Estimates, from a fitted model

# ML-estimated forbidden gap [eV]; ML-estimated bulk modulus [GPa]; ML-estimated formation enthalpy [eV per atom]; ML-estimated heat conductivity [W m⁻¹ K⁻¹]
Ba2P1.43Cr0.57S5 (space group P2_1) is 1.83 36.1 -1.43 0.9
Li3TlCl6 is 3.48 22.7 -1.56 0.9
Nd2Hf0.85Rh0.15S5 is 1.39 86 -2.12 1.2
Mg0.85Zn0.15F2 is 10.59 100 -3.70 7.6
SrGa1.98Al0.02Te4 (space group I4/mcm) is 1.04 27.0 -0.86 1.0
Ga1.85Cu0.7Se2.3 is 1.65 58 -0.65 3.4
SbSnI (space group C2/m) is 1.14 25.4 -0.26 1.3
ZnSe0.97Te0.03 is 2.58 63 -0.85 9
ZnTb2O4 is 4.23 131 -3.27 4.0
PrAgS2 (space group R-3m) is 2.14 64 -1.55 1.0
CsLaP2S6 is 3.65 23.5 -1.24 0.8
H5PbHf2SBrN6 is 2.29 44.3 -0.57 1.6
KGaTe3 is 1.25 17.7 -0.62 0.69
Ga3InPS7 is 2.91 35.0 -0.76 1.3
Te0.18Se0.82 is 1.47 16.9 -0.01 1.2
KRb(GeBi4)2 is 0.16 28.8 -0.17 4.8